Compound & Space group & Case & Theory & Remark & Result \\
\hline
WCo6Al & No. 190 & - & ML-r²SCAN & - & plasma energy 2.75 eV \\
Rb2Mg2Te3 & No. 15 & - & ML-r2SCAN+rVV10, averaged at 300 K & - & average effective mass of holes 1.50 mₑ \\
Ga2Ge2SeS & No. 156 & fluorine-on-sulfur substitution (F_S), in the growth that favours it most & ML-r2SCAN+rVV10 with HSE06 band edges & further charges may be stable & midgap formation energy 1.54 eV \\
β-AlIn0.5Ga0.5O3/β-AlGaO3 on β-Ga2O3(010) & - & - & an ML model of a dielectric-dependent hybrid + SOC & this method failed a lab check & valence band discontinuity ΔEv (positive if higher in β-AlIn0.5Ga0.5O3) -0.04 eV \\